Crystal & Space group & Theory & States at the Fermi level [per eV per atom] \\
\hline
Ir$_2$SnNi$_{12}$In$_3$TiSr$_2$ & I4/mmm & ML-r²SCAN & 0.636 \\
Y5IrSn4 & P4/mmm & ML-r²SCAN & 0.480 \\
AlRh$_4$Mg$_3$ & P4/mmm & ML-r²SCAN & 0.390 \\
Al$_4$Rh$_3$Ni & Fmmm & ML-r²SCAN & 0.374 \\
BiLa$_4$Te$_7$ & P$\bar{4}$m2 & ML-r²SCAN+rVV10 & 0.122 \\
MgRh$_9$Cr$_2$ & P4/mmm & ML-r²SCAN & 0.96 \\
ZnGeP & P$\bar{3}$m1 & ML-r²SCAN & 0.0542 \\
Sr$_{10}$Ba$_5$Si$_6$Ge$_{15}$ & C2/m & ML-r²SCAN & 0.251 \\
Zr3MnC2Sn2 & P3m1, #156 & ML-r²SCAN & 0.378 \\
CuHfAs$_2$ & P4/nmm & ML-r²SCAN & 0.290 \\
Al$_4$Ni$_5$W & P4/mmm & ML-r²SCAN & 0.505 \\
ZnSnP & Immm & ML-r²SCAN & 0.166 \\
Pd$_4$Sn$_3$Co$_3$In$_2$Sc$_5$ & Immm & ML-r²SCAN & 0.377 \\
RhOsCo$_5$VSr & C2/m & ML-r²SCAN & 0.675 \\
Ba$_2$Au$_{10}$La$_5$ & Cmce & ML-r²SCAN & 0.670 \\
Bi$_2$CrEr$_6$ & P$\bar{6}$2m & ML-r²SCAN+rVV10 & 0.371 \\